Calculated results with some random noise added

LiTaO3, diffusing As interstitials [+5], rhombohedral by approximate HSE06 (remark: The lowest form's or the saddle's largest moves, in the smaller cell and then in HSE06, add up to over 0.8 Å, so HSE06's value is less sure) → rate-limiting migration barrier (in all three dimensions) 3.07 eV
silicon, P_Si-C_i complex by approximate HSE06 → binding energy when E_F lies at the valence band's top -0.04 eV
hafnon, HfSiO4, N substituting for O in the first coordination shell of one N atom in place of a host O atom by approximate HSE06 → binding energy (attraction positive) for N_O(0) + N_O(0) → N_O–N_O(0) 1.22 eV
β-SiC, complex of O on the C sublattice and C substituting for Si at nearest-neighbour separation by approximate HSE06 → binding energy (positive if they attract) (C_Si(0) + O_C(+2) → C_Si–O_C(+2)) 1.54 eV
zinc-blende GaSb, Be at a site normally held by Ga paired with the Sb vacancy at nearest-neighbour distance by approximate HSE06 (remark: the host may rearrange around Be_Ga–v_Sb(-2)) → 0/-2 level below the conduction band minimum 0.02 eV
diamond (C), Sn_C substitution beside Mg at a C site by approximate HSE06 → location of ε(+2/+1) above the valence band edge -0.26 eV
wurtzite ZnO, nearest-neighbour configuration of the Cl-on-O substitution and N on the O sublattice by approximate HSE06 → Fermi-level-dependent binding energy at mid-gap 0.05 eV
Al2O3 (space group R-3c), Cu migration by the interstitial mechanism, corundum, charge +1 by approximate r2SCAN → kinetic barrier to long-range diffusion (within the (0 0 1) plane) 1.75 eV
m-HfO2, F_O-S_O pair by approximate HSE06 (remark: a level of F_O–S_O may be missing) → E(+3/+1) − E_VBM 2.65 eV
hexagonal La2O3 (space group P-3m1), Zr on La's site next to a vacancy of La by approximate HSE06 (remark: the host may rearrange around Zr_La–v_La(0)) → energy of the 0/-2 transition above the valence band top 1.65 eV
α-SnO (space group P4/nmm), In at a Sn site next to a V_O vacancy by approximate HSE06 → complex binding energy, In_Sn(-1) + v_O(0) → In_Sn–v_O(-1) 0.07 eV
GaP (space group F-43m), C interstitial in charge state 0, zinc-blende by approximate HSE06 → migration barrier (in all three dimensions) 0.22 eV